# Neural-network predictions for possibly hypothetical materials (not first-principles results)

formula	functional	remark	result
Ga0.5625In0.4375As/InP heterojunction grown on GaAs(001)	ML-HSE06+SOC	this method failed a lab check	VBM of In0.4375Ga0.5625As relative to InP 0.45 eV
In0.3125Ga0.6875Sb/In0.4375Al0.5625As on GaAs(001)	ML-HSE06+SOC	this method failed a lab check	VBM of In0.3125Ga0.6875Sb relative to In0.4375Al0.5625As 1.45 eV
Al0.125Ga0.875As0.1875Sb0.8125/In0.25Al0.75As0.1875Sb0.8125 heterojunction grown on GaSb(001)	ML-HSE06+SOC	this method failed a lab check	VBM of Al0.125Ga0.875As0.1875Sb0.8125 relative to In0.25Al0.75As0.1875Sb0.8125 0.29 eV
Zn0.375Cd0.625Se/MgS0.75Te0.25 on InP(001)	ML-HSE06+SOC	this method failed a lab check	VBM of Zn0.375Cd0.625Se relative to MgS0.75Te0.25 0.30 eV
Si0.5625Ge0.4375/Si0.9375Sn0.0625 on Ge0.9Sn0.1(001)	ML-HSE06+SOC	this method failed a lab check	VBM of Si0.5625Ge0.4375 relative to Si0.9375Sn0.0625 0.13 eV
Al0.8125In0.1875P/Mg0.9375Hg0.0625S heterojunction grown on GaAs(001)	ML-HSE06+SOC	this method failed a lab check	VBM of In0.1875Al0.8125P relative to Hg0.0625Mg0.9375S 1.54 eV
In0.5Al0.0625Ga0.4375As/InAs heterojunction grown on GaAs(001)	ML-HSE06+SOC	this method failed a lab check	VBM of In0.5Al0.0625Ga0.4375As relative to InAs -0.20 eV
In0.9375Ga0.0625As0.75Sb0.25/In0.0625Al0.9375As0.75Sb0.25 heterojunction grown on GaSb(001)	ML-HSE06+SOC	this method failed a lab check	VBM of In0.9375Ga0.0625As0.75Sb0.25 relative to In0.0625Al0.9375As0.75Sb0.25 0.26 eV
GaN/In0.125Al0.75Ga0.125N heterojunction grown on In0.0625Ga0.9375N(0001)	ML-HSE06+SOC	this method failed a lab check	VBM of GaN relative to In0.125Al0.75Ga0.125N 0.35 eV
Ga0.6875Al0.3125As/Al0.6875In0.3125Sb heterojunction grown on Al0.3125Ga0.6875Sb(001)	ML-HSE06+SOC	this method failed a lab check	VBM of Al0.3125Ga0.6875As relative to In0.3125Al0.6875Sb -0.22 eV
AlP0.0625As0.9375/Mg0.6875Cd0.3125S heterojunction grown on Al0.6875Ga0.3125P(001)	ML-HSE06+SOC	this method failed a lab check	VBM of AlAs0.9375P0.0625 relative to Cd0.3125Mg0.6875S 1.77 eV
GaP0.125As0.875/In0.125Ga0.875As0.9375P0.0625 heterojunction grown on In0.5Ga0.5P(001)	ML-HSE06+SOC	this method failed a lab check	VBM of GaAs0.875P0.125 relative to In0.125Ga0.875As0.9375P0.0625 -0.05 eV
In0.25Ga0.75As0.5625P0.4375/In0.875Ga0.125As0.125P0.875 heterojunction grown on In0.77Ga0.23As(001)	ML-HSE06+SOC	this method failed a lab check	VBM of In0.25Ga0.75As0.5625P0.4375 relative to In0.875Ga0.125As0.125P0.875 0.35 eV
Hg0.25Zn0.25Mg0.5Se/Al0.4375Ga0.5625As0.4375Sb0.5625 on InP(001)	ML-HSE06+SOC	this method failed a lab check	VBM of Hg0.25Zn0.25Mg0.5Se relative to Al0.4375Ga0.5625As0.4375Sb0.5625 -1.34 eV
AlP0.25As0.75/Ga0.8125In0.1875P heterojunction grown on Al0.5Ga0.5As(001)	ML-HSE06+SOC	this method failed a lab check	VBM of AlAs0.75P0.25 relative to In0.1875Ga0.8125P -0.29 eV
Zn0.5Cd0.375Mg0.125S/AlP0.0625As0.9375 heterojunction grown on GaAs(001)	ML-HSE06+SOC	this method failed a lab check	VBM of Zn0.5Cd0.375Mg0.125S relative to AlAs0.9375P0.0625 -1.16 eV
Al0.375In0.625P/In0.3125Al0.6875As0.8125Sb0.1875 heterojunction grown on GaAs(001)	ML-HSE06+SOC	this method failed a lab check	VBM of In0.625Al0.375P relative to In0.3125Al0.6875As0.8125Sb0.1875 -0.75 eV
In0.5625Al0.0625Ga0.375P/Ge heterojunction grown on Si(001)	ML-HSE06+SOC	this method failed a lab check	VBM of In0.5625Al0.0625Ga0.375P relative to Ge -1.01 eV
In0.25Ga0.75As0.1875P0.8125/In0.25Al0.75As on InP(001)	ML-HSE06+SOC	this method failed a lab check	VBM of In0.25Ga0.75As0.1875P0.8125 relative to In0.25Al0.75As 0.24 eV
Ga0.625In0.375As/In0.25Al0.75As0.5Sb0.5 heterojunction grown on InP(001)	ML-HSE06+SOC	this method failed a lab check	VBM of In0.375Ga0.625As relative to In0.25Al0.75As0.5Sb0.5 -0.11 eV
Ga0.875In0.125As/Al0.1875In0.8125P heterojunction grown on GaAs(001)	ML-HSE06+SOC	this method failed a lab check	VBM of In0.125Ga0.875As relative to In0.8125Al0.1875P 0.51 eV
InP0.4375As0.5625/GaSb heterojunction grown on InP(001)	ML-HSE06+SOC	this method failed a lab check	VBM of InAs0.5625P0.4375 relative to GaSb -0.92 eV
ZnSe0.75S0.25/Ga0.8125Al0.1875As heterojunction grown on GaAs(001)	ML-HSE06+SOC	this method failed a lab check	VBM of ZnS0.25Se0.75 relative to Al0.1875Ga0.8125As -0.91 eV
Ga0.0625In0.9375As/CdTe0.6875S0.3125 heterojunction grown on Ge0.875Sn0.125(110)	ML-HSE06+SOC	this method failed a lab check	VBM of In0.9375Ga0.0625As relative to CdS0.3125Te0.6875 0.12 eV
Mg0.375Hg0.625S/GaAs0.375P0.3125Sb0.3125 heterojunction grown on GaAs(001)	ML-HSE06+SOC	this method failed a lab check	VBM of Hg0.625Mg0.375S relative to GaAs0.375P0.3125Sb0.3125 -1.35 eV
In0.125Ga0.875As/In0.25Ga0.75As on InP(001)	ML-HSE06+SOC	this method failed a lab check	VBM of In0.125Ga0.875As relative to In0.25Ga0.75As 0.04 eV
In0.1875Al0.125Ga0.6875As/Ga0.5In0.5As heterojunction grown on AlAs0.8125Sb0.1875(001)	ML-HSE06+SOC	this method failed a lab check	VBM of In0.1875Al0.125Ga0.6875As relative to In0.5Ga0.5As -0.13 eV
Al0.4375Ga0.5625N/ZnO on GaN(0001)	ML-HSE06+SOC	this method failed a lab check	VBM of Al0.4375Ga0.5625N relative to ZnO -0.38 eV
AlAs/Al0.1875Ga0.8125As0.75Sb0.25 heterojunction grown on GaAs(001)	ML-HSE06+SOC	this method failed a lab check	VBM of AlAs relative to Al0.1875Ga0.8125As0.75Sb0.25 -0.90 eV
Zn0.25Cd0.5Mg0.25S/In0.0625Al0.3125Ga0.625As heterojunction grown on Hg0.1875Mg0.8125S(001)	ML-HSE06+SOC	this method failed a lab check	VBM of Zn0.25Cd0.5Mg0.25S relative to In0.0625Al0.3125Ga0.625As -1.58 eV
In0.1875Al0.125Ga0.6875As/ZnSe heterojunction grown on GaAs(110)	ML-HSE06+SOC	this method failed a lab check	VBM of In0.1875Al0.125Ga0.6875As relative to ZnSe 1.01 eV
Ge/Ge0.46875Si0.53125 heterojunction grown on InP(001)	ML-HSE06+SOC	this method failed a lab check	VBM of Ge relative to Si0.53125Ge0.46875 0.30 eV